Values estimated by a neural network for materials that may not exist.

We ran ML-r²SCAN on RbRe3O6F10 (space group P1) and found that its m_e* is 27.7 m_e. We ran ML-r²SCAN+rVV10 on C2H18F6N8O2Ge (space group P-1) and found that its m_e* is 0.86 m_e. When Lu3CuBaS7 (space group P63) is calculated with ML-r²SCAN, the m_e* is 1.67 m_e. When Cu2BiFe3(PO4)6 (space group R3) is calculated with ML-r²SCAN+U, the m_e* is 6.9 m_e. When Li7BiSe2 (space group Immm) is calculated with ML-r²SCAN, the m_e* is 0.33 m_e. We ran ML-r²SCAN+rVV10 on LiInCl4 (space group C2/m) and found that its m_e* is 0.67 m_e. When YCu2LaO4 (space group P212121) is calculated with ML-r²SCAN, the m_e* is 1.50 m_e. We ran ML-r²SCAN+rVV10 on CuSiB6 (space group Cmce) and found that its m_e* is 0.58 m_e.